Approximate values from a learned model for real and hypothetical materials (not simulated directly).

ML-r2SCAN+rVV10 gives amorphous Hf53Fe33Ti9Al5 oxide (remark: a learned potential made the glass) an E_form of -3.22 eV/atom. ML-DFT-r2SCAN predicts that melt-quenched amorphous NiZr (atomic ratio Ni:Zr = 72:28) (remark: a learned potential made the glass) has an E_form of -0.31 eV/atom. ML-r2SCAN+rVV10 predicts that glassy Ga29.6Bi10.4O60 (remark: a learned potential made the glass) has an E_form of -1.82 eV/atom. ML-r2SCAN+rVV10 predicts that amorphous As47In43Ge10 oxide (remark: a learned potential made the glass) has an E_form of -1.73 eV/atom. ML-r2SCAN+rVV10 predicts that glassy Si–Ga–B–O–N (20.9 at.% Si, 12.5 at.% Ga, 6.8 at.% B, 37.7 at.% O and 22.1 at.% N) (remark: a learned potential made the glass) has an E_form of -1.89 eV/atom. ML-r2SCAN+rVV10 predicts that glassy AlSiC (atomic ratio Al:Si:C = 17:12:71, density 2.917 g/cm³) (remark: a learned potential made the glass) has an E_form of 0.43 eV/atom. ML-r2SCAN+rVV10 predicts that glassy Sn–Si–O–N (21.5 at.% Sn, 19.1 at.% Si, 16 at.% O and 43.4 at.% N) (remark: a learned potential made the glass) has an E_form of -1.03 eV/atom. ML-r2SCAN+rVV10 gives glassy Bi21Zr9.2In8O61.8 (remark: a learned potential made the glass) an E_form of -2.06 eV/atom.